Estimated by a model fitted to DFT

We ran estimated HSE06 hybrid DFT on a defect pair of Al on the Zn site and Mn on the Zn site in wurtzite zinc oxide and found that its binding energy of the complex for Al_Zn[+] + Mn_Zn[0] -> (Al_Zn-Mn_Zn)[+] (positive = bound) is 0.08 eV.
When a defect pair of Na on the Al site and Sc on the Al site in 2H-aluminum nitride is calculated with ML-estimated HSE06 hybrid DFT, the binding energy of the complex for Na_Al[+] + Sc_Al[0] -> (Na_Al-Sc_Al)[+] (positive = bound) is 0.05 eV.
We ran ML-HSE06 hybrid DFT on a defect pair of Ta on the Ca site and a H interstitial in calcium fluoride (space group Fm-3m) and found that its binding energy of the complex for Ta_Ca[−] + H_i[−] -> (Ta_Ca-H_i)[2−] (positive = bound) is 0.35 eV.
When a defect pair of Fe on the Zr site and an O interstitial in monoclinic zirconia (space group P2_1/c) is calculated with surrogate HSE06 hybrid DFT, the binding energy of the complex for n-type limit, E_F = E_c (positive = bound) is -0.43 eV.